Rough figures, taken from calculations and perturbed at random

approximate HSE06 run on 4H-SiC, complex of Be in place of one Si atom and a Mg atom occupying a Si site finished: binding energy (Fermi level at the valence band's top) = 0.88 eV
approximate HSE06 run on diamond cubic Si in Fd-3m, complex of N substituting for Si and Te at a Si site finished: energy released by the reaction N_Si(0) + Te_Si(+1) → N_Si–Te_Si(+1) = 2.24 eV